Estimates, from a fitted model

# ML-estimated formation enthalpy [eV/atom]; ML-estimated thermal conductivity [W/(cm K)]; ML-estimated Debye temperature [K]; ML-estimated H_V [GPa]
Cd3Mo2H2O10 | -1.64 0.0202 280 3.3
Co0.26Fe2.74O4 | -1.66 0.072 540 8
Ag3In2PSb2Se9 | -0.30 0.00368 170 1.4
PbZnO3 | -1.27 0.0403 310 5.2
TaTi2 | -0.02 0.133 200 3.3
BiS0.83Se0.17Cl | -0.70 0.0079 160 0.9
MnAu5 | -0.10 0.54 180 1.7
Fe4Se | -0.08 0.060 290 4.1
RbYbH4 | -0.50 0.0273 220 1.9
Na3GaF6 | -3.06 0.0299 410 2.6
NNa3O3Te | -1.27 0.0151 310 1.8
TbBi3 | -0.54 0.162 130 0.9
ZnFe(SiO3)2 | -2.57 0.0366 550 9
CaNi2Ga2 | -0.46 0.408 280 3.6
Cu12Bi2As4Rh2Se15 | -0.27 0.0079 210 2.1
ZnVO5H3 | -1.65 0.0184 390 3.3
Ni(VS3)2 | -0.78 0.0501 340 3.7
SrGaTiO4F | -3.12 0.0231 450 6.3
Na2ZnS2 | -1.19 0.0214 310 1.2
In8SnO8 | -1.51 0.0414 290 5.9
WC0.0196N0.9604 | -0.25 0.339 470 20
Bi8S9 | -0.31 0.0090 170 1.1
AuSi (P63/mmc, #194) | -0.05 0.365 230 3.9
Dy3Cu4Ag6Pd4 | -0.37 0.51 240 3.8
Ce2InGaSb2P2 | -0.90 0.0166 250 4.4
Eu2Pb2O7 | -2.19 0.0238 350 8
Se2Cl2O3 | -0.63 0.0150 180 1.1
NdSiNi | -0.77 0.072 270 5.2
IrO | -0.42 0.484 310 11
PCr4O6(OH)3 | -2.02 0.0370 580 10
IF3 | -1.33 0.0114 170 1.7
GaI9Sc2 | -1.15 0.0071 120 1.0